ML estimates for known or invented materials

[ML-r2SCAN+rVV10] amorphous 78BaO-22SrO (mol%) (remark: a learned potential made the glass): ⟨CN_cation⟩ = 5.3
[ML-r2SCAN+rVV10] amorphous 96SiO2-4SrO (mol%) (remark: a learned potential made the glass): ⟨CN_cation⟩ = 4.1
[ML-r2SCAN+rVV10] amorphous 61.3Ta2O5-30.6HfO2-8.1TiO2 (mol%) (remark: a learned potential made the glass): ⟨CN_cation⟩ = 5.8
[ML-r2SCAN+rVV10] amorphous Si0.66Al0.22Y0.12O1.569N0.174 (remark: a learned potential made the glass): ⟨CN_cation⟩ = 4.3
[ML-r2SCAN+rVV10] amorphous 52.5SiO2-35.8HfO2-11.7La2O3 (mol%) (remark: a learned potential made the glass): ⟨CN_cation⟩ = 5.3
[ML-r2SCAN+rVV10] amorphous 68.2SnO2-11.7In2O3-20.1SiO2 (mol%) (remark: a learned potential made the glass): ⟨CN_cation⟩ = 5.5
[ML-r2SCAN+rVV10] amorphous La56As40Al4 oxynitride with 59% N (remark: a learned potential made the glass): ⟨CN_cation⟩ = 5.4
[ML-r2SCAN+rVV10] amorphous Si52Ni36Cu12 oxynitride with 36% N (remark: a learned potential made the glass): ⟨CN_cation⟩ = 4.3